| compound | space group | case | theory | remark | result |
|---|---|---|---|---|---|
| Tl(0001) bonded to HfSi(111) | - | - | ML-r2SCAN+rVV10 | this method failed a lab check | work of separation 1.32 J m⁻² |
| TbNiAuGe | F-43m, cubic | - | ML-DFT (r2SCAN) | - | modulus of elasticity in shear 16.2 GPa |
| CsHf2N3 | I4/mmm, tetragonal | - | ML-DFT (r2SCAN) | - | m_h* 0.74 mₑ |
| amorphous Si–Mg–Al–O (19.1 at.% Si, 18.3 at.% Mg, 2.4 at.% Al and 60.2 at.% O) | - | - | ML-DFT (r2SCAN) | a learned potential made the glass | formation energy -2.94 eV atom⁻¹ |
| film of TaP(103) on Bi(01-12) | - | - | ML-r2SCAN+rVV10 | this method failed a lab check | work of separation 1.00 J m⁻² |
| Zn3Pt4Ga | I4/mmm | (114) surface | an ML model of the study of adsorption in HSE06 (starting from r2SCAN's structures) | - | H adsorption energy (HSE06) -0.47 eV |
| amorphous As69Y20Al11 oxide | - | - | an ML model of a learned potential | - | mass density 3.85 g/cm³ |
| Pd | P63/mmc, hexagonal | isolated Rh impurity | ML-DFT (r2SCAN) | - | solution energy referenced to the solute's elemental chemical potential 0.20 eV |